Calculated results with some random noise added

The complex formed by substitutional W on the Hf site and substitutional S on the O site in monoclinic HfO2 was studied in approximate HSE06 (remark: S_O–W_Hf(+6) may not be converged; the host may rearrange around S_O–W_Hf(+6); a level of S_O–W_Hf may be missing), where its binding energy (positive if they attract) (S_O(+4) + W_Hf(+2) → S_O–W_Hf(+6)) equals -1.37 eV. The complex formed by a substitutional Sn atom and a substitutional Se atom in Si was studied in approximate HSE06, where its binding energy (positive if they attract) (between neutral defects) equals 0.6 eV.